Surrogate-model predictions

iron (111) on a Mo3Ge (100) substrate by estimated r2SCAN+rVV10 → work of separation 4.63 J/m²
CZTSe (001) on a strontium stannate (101) substrate by estimated r2SCAN+rVV10 → work of separation 1.62 J/m²
VRh3 (100) on a HfW2 (100) substrate by estimated r2SCAN+rVV10 → work of separation 5.55 J/m²
dizirconium silicide (101) on a triclinic HZO (110) [baddeleyite (110)] substrate by estimated r2SCAN+rVV10 (remark: this method failed a lab check: work of separation) → work of separation 2.12 J/m²
lutetium monosulfide (100) on a Ru4Si3 (001) substrate by estimated r2SCAN+rVV10 → work of separation 2.35 J/m²
Pm-3m BaZrO3(110) on Fm-3m CdF2(110) by estimated r2SCAN+rVV10 → work of separation 1.64 J/m²
zinc telluride (111)B on a lithium oxide (111) substrate by estimated r2SCAN+rVV10 → work of separation 0.39 J/m²
SrNb4O6 (001) on a copper dialuminide (110) substrate by estimated r2SCAN+rVV10 → work of separation 1.53 J/m²
trititanium aluminide (20-21) on a Ba3P2O8 (01-15) substrate by estimated r2SCAN+rVV10 (remark: this method failed a lab check: work of separation) → work of separation 1.64 J/m²
holmium monosulfide (100) on a thallium indium disulfide (10-10) substrate by estimated r2SCAN+rVV10 (remark: this method failed a lab check: work of separation) → work of separation 0.96 J/m²
dicalcium silicate (100) on a silver bromide (110) substrate by estimated r2SCAN+rVV10 → work of separation 0.74 J/m²
HoMg (110) on a Hf3Ge (110) substrate by estimated r2SCAN+rVV10 → work of separation 2.7 J/m²